Estimated by a model fitted to DFT

{"formula": "LaAlO3", "case": "mobile interstitial Mo in the +1 charge state, rhombohedral", "xc": "ML-estimated HSE06", "long-range migration barrier [eV]": 1.68}